Estimated by a model fitted to DFT

* hexagonal Co(0001)/rhombohedral Bi₂Te₃(0001) junction: ML-r²SCAN+rVV10 (remark: this method failed a lab check: work of separation) ideal work of separation (W_sep) 1.21 J m-2